formula, space group, case, method, remark, result
(101)-oriented B4 Ge1 Se4 surface, "I4̄, no. 82", -, ML-DFT (r2SCAN), -, ionization energy 5.22 eV
glassy GaSiS (atomic ratio Ga:Si:S = 6:10:84), -, -, ML-hybrid DFT (HSE06), a learned potential made the glass, estimated gap without tail states 2.94 eV
P2 Si1 Sr1, "I4̄2d, no. 122", "interstitial strontium diffusion, ion charge: 2, path: the easiest", ML-r2SCAN on a learned potential's paths, -, migration barrier 0.40 eV
Cr (110) on top of BaWO₄ (001) (scheelite structure), -, -, ML-r2SCAN+rVV10 with HSE06 band edges, -, electron barrier 1.50 eV
RuAl (110) contact on InGaZnO₄ (112̄0), -, -, ML-r2SCAN+rVV10 with HSE06 band edges, this method failed a lab check, electron barrier 0.02 eV
MnAsS₃ bilayer, -, -, ML-r2SCAN+rVV10, this method failed a lab check, work of separation 0.275 J/m²
(112̄0)-oriented Ag2 Br3 surface, "R3̄c, no. 167", -, ML-DFT (r2SCAN), -, surface energy 0.14 J/m²
amorphous Al43Si38Ti19 oxide, -, -, ML-r2SCAN+rVV10, a learned potential made the glass, density 2.85 g/cm³
amorphous Si79Y21 oxynitride with 14% N, -, -, ML-DFT (r2SCAN), a learned potential made the glass, estimated gap with tail states 3.94 eV
amorphous Si65Al29Sc6 oxynitride with 24% N, -, -, ML-DFT (r2SCAN), a learned potential made the glass, estimated gap with tail states 3.35 eV
(100)-oriented Al3 Mg9 Sc2 Ti2 surface, "P4̄m2, no. 115", -, ML-DFT (r2SCAN), -, work function 3.73 eV
ordered Ga₀.₁₂₅Al₀.₈₇₅As, "Cm, no. 8", arsenic on the aluminum site, ML-hybrid DFT (HSE06), further charges may be stable, transition level above valence band (+1/0) 1.08 eV
(0001)-oriented B2 Mo1 O6 Sr1 surface, "R3̄, no. 148", from the bulk band edges, ML-hybrid DFT (HSE06), -, ionization energy 3.39 eV
Ge1 Mg2 Sr2, "C2/c, no. 15", -, ML-DFT (r2SCAN), -, formation energy -0.29 eV per atom
a-CoFeNb (atomic ratio Co:Fe:Nb = 49:27:24), -, -, ML-DFT (r2SCAN), a learned potential made the glass, formation energy 0.08 eV/atom
YbSi2Ga2, Pmmm, -, ML-DFT (r2SCAN), -, formation energy -0.36 eV per atom
In1 Pb1 Te6 Tl8, "I4/m, no. 87", -, ML-r2SCAN+rVV10, -, shear modulus 14.8 GPa
glassy AsSbTeSe (atomic ratio As:Sb:Te:Se = 23:18:16:43), -, -, ML-r2SCAN+rVV10, a learned potential made the glass, Young's modulus 17.8 GPa
amorphous As25Si25Se33Te17, -, -, ML-hybrid DFT (HSE06), a learned potential made the glass, estimated gap without tail states 2.11 eV
(201̄)-oriented Hg1 Rb4 S3 surface, "Cc, no. 9", -, an ML model of the study of adsorption in HSE06 (starting from r2SCAN's structures), -, adsorption energy of H by HSE06 0.51 eV
zinc diarsenide (ZnAs₂), "P4₃2₁2, no. 96", sulfur replacing arsenic, ML-r2SCAN with HSE06 band edges, further charges may be stable, transition level above valence band (+1/0) 1.17 eV
Be(0001) on LiCl(110) (rock salt structure), -, -, ML-r2SCAN+rVV10 with HSE06 band edges, -, electron barrier 4.82 eV
Pd6 Sm3 Sn5, "Pmmn, no. 59", -, ML-DFT (r2SCAN), -, formation energy -0.85 eV per atom
(101̄1)-oriented Hf1 O6 Sn2 surface, "P3̄1m, no. 162", -, ML-RPBE, -, adsorption energy of H by RPBE -0.16 eV
RuAl (110) on top of CaO (001) (rock salt structure), -, -, ML-r2SCAN+rVV10, this method failed a lab check, work of separation 1.05 J/m²
Cs3 Cu3 P3 S9 Se5 Zn4, "P2₁/c, no. 14", -, ML-r2SCAN+rVV10, without LO-TO splitting, highest zone-center phonon 543 cm⁻¹
Ag3 Cs1 Hf1 Se4, "P4̄3m, no. 215", -, ML-r2SCAN+rVV10, -, hole mass 0.83 m_e
K0.5Ag0.5TaO3/PbTiO3 on KTaO3(001), -, -, an ML model of a dielectric-dependent hybrid+SOC, this method failed a lab check, electron barrier from the first layer into the second -0.26 eV
Ba12 Ir3 Se24 Sn1 Sr4, "Cm, no. 8", -, ML-DFT (r2SCAN), -, mean linear thermal expansion at 300 K 14.7 ppm/K
(101̄)-oriented Bi4 Ge1 S7 surface, "C2/m, no. 12", from the bulk band edges, ML-hybrid DFT (HSE06), -, ionization energy 5.25 eV
(112̄0)-oriented ordered Zn₀.₇₅Hg₀.₂₅S surface, "R3m, no. 160", -, ML-r2SCAN+rVV10, -, ionization energy 6.10 eV
P-4m2 InGaSb2(001) [zincblende (100)] on Fdd2 Ba3P4(110), -, -, ML-r2SCAN+rVV10 with HSE06 band edges, -, valence offset (film less substrate) 0.64 eV